| Formula | Space group | Case | Functional | Remark | Result |
|---|---|---|---|---|---|
| (111) cubic AuGa₄Al₄Mn₂ surface | Fm3̄m | - | ML-r²SCAN | - | WF 4.31 eV |
| monoclinic Y₅SiSe₅ | C2/m | - | ML-r2SCAN+rVV10 | - | formation energy -1.97 eV atom⁻¹ |
| trigonal SnMnI₆ | P3̄1m | - | ML-r2SCAN+U+rVV10 | - | electron effective mass m* 0.66 mₑ |
| La₂O₂S(0001) [P3̄m1] with a Mg₃Sb₂(0001) [P3̄m1] overlayer | - | - | ML-r2SCAN+rVV10 with HSE06 band edges | - | valence band step from La₂O₂S to Mg₃Sb₂ 2.92 eV |
| (001) orthorhombic La₃BN surface | Pnma | - | ML-r²SCAN | - | ΔE_H* (r2SCAN) -0.93 eV |
| rhombohedral Nb₃TaLi₄O₁₂ | R3 | Vac(O) center | ML-DD-RSH-CAM | further charges may be stable | (+1/0) charge transition level above the VBM 5.33 eV |
| Zn2Ge2AsP3 | C2 | S on As's site | ML-r2SCAN with HSE06 band edges | further charges may be stable | acceptor ionization energy (0/-1) 1.46 eV |
| CdBeTe2 | I-42d | Li on Be's site, in the growth that favours it most | ML-r2SCAN+rVV10 with HSE06 band edges | further charges may be stable | defect formation energy with EF halfway between the VBM and CBM -0.26 eV |
| TaNi₃(010) [Pmmn] deposited on NbB₂(0001) [P6/mmm] | - | - | ML-r2SCAN+rVV10 | this method failed a lab check | work of separation 5.38 J/m² |
| orthorhombic PtCuGeS₃ | P2₁2₁2₁ | Vac(Cu) center | ML-HSE | further charges may be stable | acceptor ionization energy (0/-1) 0.02 eV |
| NiSi₂(110)/monolayer HfSe₂ junction | - | - | ML-r2SCAN+rVV10 with HSE06 band edges | this method failed a lab check | n-type barrier height 0.30 eV |
| AsAu | Cmcm | - | ML-PBEsol with spin–orbit coupling | - | intrinsic resistivity at 300 K 25.2 μΩ·cm |
| amorphous ZrO₂–HfO₂–SrO (48 mol% ZrO₂, 33 mol% HfO₂, 19 mol% SrO) | - | - | ML-r2SCAN with HSE06's shift | a learned potential made the glass; this method failed a lab check | estimated optical band gap Eg from the Tauc plot 5.30 eV |
| In₀.₁₂₅Al₀.₂₅Ga₀.₆₂₅Sb/CdSTe (Te fraction 0.0625) interface, strained to MgS₀.₇₅Te₀.₂₅ (001) | - | - | ML-HSE06 with spin–orbit coupling | this method failed a lab check | valence band step from CdS₀.₉₃₇₅Te₀.₀₆₂₅ to In₀.₁₂₅Al₀.₂₅Ga₀.₆₂₅Sb 1.89 eV |
| IrO₂(110)/monolayer PtTe₂ junction | - | - | ML-r2SCAN+rVV10 with HSE06 band edges | this method failed a lab check | n-type barrier height 0.81 eV |
| tetragonal CuAgSr₂Te₂F₂ | P4̄m2 | - | ML-r²SCAN | - | hole effective mass mh* 0.74 mₑ |
| Na3In4Ag9Ge3PbO20 | P21/m | at 300 K | ML-r²SCAN | - | lattice thermal conductivity κl in the absence of isotopic disorder 3.15 W/(m·K) |
| Ba₃Nb₂O₈(0001) [R3̄m] deposited on PtSn(101̄0) [P6₃/mmc] | - | - | ML-r2SCAN+rVV10 | this method failed a lab check | work of separation 0.66 J/m² |
| trigonal SrBa₃Ge₂O₈ | P3̄m1 | - | ML-r²SCAN | - | static dielectric constant ε0 21.3 |
| monoclinic SrGeV₂O₈ | C2/c | Va(Ge) migration, ion charge: 2, path: the easiest | ML-r2SCAN on a learned potential's paths | - | activation energy for migration 1.99 eV |
| triclinic C₁₂H₁₂P₂O₂S₂ | P1̄ | - | ML-r2SCAN+rVV10 | - | hole effective mass mh* 5.2 mₑ |
| CaMgSi3O8 | P21/c | Ca and Si on each other's sites, charge: 0 | ML-r²SCAN | - | swap energy ΔE_swap for two nearby atoms 4.63 eV |
| AlS bilayer | - | - | ML-r2SCAN+rVV10 | this method failed a lab check | work of separation 0.225 J/m² |
| monoclinic Al₃Ba₃N₅ | C2/c | at T = 300 K | ML-r²SCAN | - | lattice thermal conductivity κl in the absence of isotopic disorder 2.88 W/(m·K) |
| (011) triclinic ScMg₈Y₇P₈SeS₇ surface | P1̄ | - | ML-r2SCAN+rVV10 | - | surface energy per unit area 0.91 J/m² |
| amorphous Ge₂₄Te₃₀Se₄₆ (at.%) | - | - | ML-r2SCAN+rVV10 | a learned potential made the glass | modulus of elasticity in tension 16.2 GPa |
| MgLaVO5 | C2/c | (001) surface | ML-r²SCAN | - | ionisation energy 6.45 eV |
| Ge/AlGaAs (Al fraction 0.125) interface, strained to InP (110) | - | - | ML-HSE06 with spin–orbit coupling | this method failed a lab check | valence band step from Al₀.₁₂₅Ga₀.₈₇₅As to Ge 0.59 eV |
| tetragonal HgAl₃GeSb₃As₂ | I4̄2d | Geᵢ center | ML-HSE | further charges may be stable | acceptor ionization energy (0/-1) 0.86 eV |
| trigonal Ga₃ZnKP₄ | P3m1 | Vac(P)⁰ center, P-rich regime | ML-r²SCAN | - | defect formation enthalpy ΔHf 2.73 eV |
| (011) triclinic C₁₃H₁₁NS₂ surface | P1̄ | - | ML-r2SCAN+rVV10 | - | ionisation energy 5.04 eV |
| CoSi₂(111)/monolayer GeS junction | - | - | ML-r2SCAN+rVV10 with HSE06 band edges | this method failed a lab check | n-type barrier height 1.29 eV |